Crystal & Space group & System & Method & Remark & Result \\
\hline
W5N6 & P63/mcm & - & ML-DFT (r2SCAN) & - & mean linear thermal expansion at 300 K 4.2 ppm/K \\
H in Ni at 400 K & - & - & ML-DFT (r2SCAN) & - & free energy of segregation to grain boundaries -0.32 eV \\
BaAg2GeO2S2 & C2 & - & ML-r²SCAN and r²SCAN+rVV10 & - & electronic permittivity 5.06 \\
Cs3RbMo2S8 & P-3m1 & - & ML-hybrid DFT (HSE06) & - & estimated band gap 2.65 eV \\
HfRu on Ge(001) & - & - & ML-r²SCAN with HSE06 band edges & this method failed a lab check & electron barrier 0.47 eV \\
Ta$_{3}$K$_{2}$Cl$_{9}$ & C2/m & - & ML-r²SCAN+rVV10 & - & hole mass 5.4 m_e \\
VCu$_{3}$Te$_{4}$ & P$\bar{4}$3m & point defect Mg$_\text{Cu}$ & ML-r²SCAN+rVV10 with HSE06 band edges & further charges may be stable & transition level above valence band (+1/0) 0.44 eV \\
SnHfCu$_{2}$ & P$\bar{3}$m1 & hafnium–tin anti-site defect pair, charge: 0 & ML-DFT (r2SCAN) & - & energy to exchange two nearby atoms 2.05 eV \\